Machine-learning estimates, not calculations

{"formula": "tetragonal Sn(101)/rhombohedral YI3(0001)", "xc": "ML-predicted r2SCAN+rVV10", "remark": "this method failed a lab check: work of separation", "work of separation [J/m²]": 0.2}